Predictions of a model fitted to DFT for known or invented materials (not calculations).

We ran ML-r2SCAN with HSE06 band edges on H at an interstitial site in scandium(III) sulfide (Sc2S3) (P-1, no. 2) (remark: further charges may be stable) and found that its transition level ε(+/0) measured from the VBM is 2.10 eV.
When a Ni(111) coating on B-terminated ScB2(11−21) is calculated with ML-r2SCAN+rVV10 (remark: this method failed a lab check), the ideal work of separation is 4.65 J/m².
When ordered Cd0.2Zn0.8S (Imm2, no. 44) is calculated with ML-DFT (r2SCAN), the CBM effective mass is 0.198 m_e.
We ran ML-r2SCAN+rVV10 on Ir2Mg4TaH13 (P6_3/mmc, no. 194) and found that its formation energy from the elements is -0.35 eV atom⁻¹.
We ran ML-DFT (r2SCAN) on lithium hexafluoroplatinate(IV) (Li2PtF6) (P-31m, no. 162) and found that its estimated bandgap is 3.12 eV.
When the (11-20) surface of Cd5TeS4 (P3m1) is calculated with ML-DFT (r2SCAN), the ionisation energy is 5.58 eV.
When a neutral Cd vacancy in ordered CdSe0.75S0.25 (R3m, no. 160) (μ_Cd at the Cd-rich limit) is calculated with ML-DFT (r2SCAN), the formation enthalpy is 3.63 eV.
We ran ML-DFT (r2SCAN) on BaSbPuO6 (P-31c, no. 163) and found that its formation energy from the elements is -2.57 eV atom⁻¹.
When the dilute limit of Ge doping in tin (Sn) (Fd-3m, no. 227) is calculated with ML-DFT (r2SCAN), the impurity solution energy relative to its pure element is 0.32 eV.
When VP/3C-SiC(100) is calculated with ML-DFT (r2SCAN), the interface energy is 2.27 J/m².
When Be3BAs4 (Pnma, no. 62) is calculated with ML-DFT (r2SCAN), the bulk modulus is 86 GPa.
When HgGa2CdMgGeO8 (P3m1, no. 156) (carriers: electrons) is calculated with ML-HSE06 with spin-orbit coupling where it matters, the CBM effective mass is 0.267 m_e.
When Hg6Cd3Al2Se3S9 (Ibca, no. 73) is calculated with ML-r2SCAN+D4, the estimated bandgap is 0.96 eV.
We ran ML-DFT (r2SCAN) on Sb5Bi (P6/mmm, no. 191) and found that its estimated bandgap is 0.00 eV.
When bilayer TaIrTe4 is calculated with ML-r2SCAN+rVV10 (remark: this method failed a lab check), the W_sep is 0.353 J/m².
We ran ML-r2SCAN+rVV10 on dilute substitutional F in carbon (C) (P6_3/mmc, no. 194) and found that its impurity solution energy relative to its pure element is 4.60 eV.
When RhYbTeO6 (P-31c, no. 163) is calculated with ML-r2SCAN, quasi-harmonic to first order, the r2SCAN-calculated average linear thermal expansivity at T = 300 K is 5.5 ppm/°C.
We ran ML-r2SCAN with HSE06 band edges on Bi on Sn's site in In2SnO5 (Cmcm) (remark: further charges may be stable) and found that its transition level ε(+/0) measured from the VBM is 2.07 eV.
When the (110) facet of YbCs2Br4 (I4/mmm, no. 139) (from the bulk band edges) is calculated with ML-r2SCAN+rVV10, the ionisation energy is 3.18 eV.
We ran ML-r2SCAN+rVV10 on the (010) facet of BiCrZn2Li2O6 (P-1, no. 2) and found that its surface formation energy is 0.90 J/m².
When a Sr vacancy in SnAg2Al2SrSe8 (P1, no. 1) (at the chemical potential limit most favorable to the defect) is calculated with ML-r2SCAN+rVV10 with HSE06 band edges (remark: further charges may be stable), the E_form (EF at midgap) is 1.01 eV.
When Sc2Ni3Ir (R-3m) is calculated with ML-DFT (r2SCAN), the bulk modulus is 176 GPa.
We ran ML-DFT (r2SCAN) on In2Ba3S5Cl2 (I4/mmm, no. 139) and found that its CBM effective mass is 0.29 m_e.
We ran ML-r2SCAN+rVV10 with HSE06 band edges on a Ni(001) coating on ZnTiO3(10−14) and found that its Schottky barrier height for electrons is 1.45 eV.